Neural-network predictions (not simulated directly):

Formula	Symmetry	Method	Result
Sr₂NiGa₃Al₄	#115	ML-r2SCAN meta-GGA	modulus of hydrostatic compression 65 GPa
Au16H16FAs3O4	P-1	ML-r2SCAN with spin–orbit coupling	coefficient α of the linear-in-k spin splitting in the conduction band 0.0000 eV Å
La₂Be₂O₅ (BEL)	#15	ML-r2SCAN meta-GGA	cohesion energy 6.72 eV/atom
P42/mnm CoGa3(001) on Pnma TiSi(210)	-	ML-r2SCAN+rVV10	Φ(CoGa₃) − Φ(TiSi) 0.06 eV